Neural-network predictions for known or invented materials

Compound, Space group, System, Functional, Remark, Result
Ba(ClO4)2, Fddd, -, ML-HSE, -, optical dielectric constant 2.41
spinel ZnFeCrO4, No. 74, (101) face, ML-r2SCAN+rVV10, -, surface energy per unit area 1.85 J/m²
SrCrTiO6, P-31c, -, ML-r²SCAN, -, electron effective mass m* 5.2 m_e
AuCrSe4, No. 10, -, ML-r²SCAN, -, electron effective mass m* 0.60 m_e
Ba2ZrIrO6, Fm-3m, -, ML-r²SCAN, -, bulk modulus B 180 GPa
Ba2MgAg, No. 160, (01-12) face, ML-r²SCAN, -, work function Φ 2.39 eV
In0.4375Ga0.5625As0.75P0.25/In0.4375Al0.5625As0.375Sb0.625 on In0.375Al0.625As(001), -, -, ML-HSE06 + spin-orbit coupling, this method failed a lab check, barrier height for electrons going from In0.4375Ga0.5625As0.75P0.25 to In0.4375Al0.5625As0.375Sb0.625 0.64 eV
a-Hf-Ti-Zr-O (cation ratio Hf:Ti:Zr = 48:28:24), -, -, ML-r2SCAN with HSE06's shift, a learned potential made the glass; this method failed a lab check, estimated Tauc gap energy ET 4.34 eV
cubic Ge(111) covered by tetragonal Ni3P(110), -, -, ML-r2SCAN+rVV10 with HSE06 band edges, this method failed a lab check, n-type Schottky barrier height 0.70 eV
body-centered cubic W, -, single titanium impurity atom, ML-r²SCAN, -, E_sol relative to the pure solute element -0.75 eV
Li6TlInF12, No. 58, -, ML-r²SCAN, -, electron effective mass m* 1.08 m_e
"a-S-Se-Ge (29 at.% Se and 27 at.% Ge, balance S)", -, -, ML-r²SCAN, a learned potential made the glass, static k value 6.26
"amorphous lanthanum zirconium hafnium germanium oxide (Zr/(La+Zr+Hf+Ge) = 0.31, Hf/(La+Zr+Hf+Ge) = 0.29, Ge/(La+Zr+Hf+Ge) = 0.07)", -, -, ML-r2SCAN with HSE06's shift, a learned potential made the glass; this method failed a lab check, estimated Tauc gap energy ET 5.31 eV
YAl6As3Se6, No. 43, -, ML-r2SCAN and r2SCAN+rVV10, -, optical dielectric constant 6.37
single-layer Bi2Se3/Mo(110), -, -, ML-r2SCAN+rVV10 with HSE06 band edges, this method failed a lab check, n-type Schottky barrier height -0.48 eV
C10H24BaN2KO5, No. 5, -, ML-r2SCAN+rVV10, without LO-TO splitting, top zone-centre optical mode 3492 1/cm
Li6TeS2, No. 164, -, ML-HSE06+D3, -, E_f -1.31 eV per atom
single-layer TiS3/Os(0001), -, -, ML-r2SCAN+rVV10, -, unrelaxed work of adhesion 2.99 J/m²
Sc3Hf on amorphous ZrO2, -, -, ML-r²SCAN, a learned potential made the glass; this method failed a lab check, effective work function (EWF) 3.60 eV
ThTi7O16, No. 1, -, ML-r2SCANh, without LO-TO splitting, top zone-centre optical mode 845 1/cm
ZnFe(MoO4)2, C2/m, "(201) surface, from the bulk band edges", ML-HSE, -, ionization potential 6.73 eV
Sc8Ta, I4/mmm, -, ML-r²SCAN, -, G-modulus 26.0 GPa
VRuRhAs, No. 216, -, ML-r²SCAN, -, plasma energy ħω_p 2.71 eV
Ta2Zn6Ga3AsN12, P-1, carriers: holes, "ML-HSE06 with spin-orbit coupling where it matters, averaged at 300 K, over all directions", -, average effective mass of holes with the HSE06 hybrid functional 1.59 m_e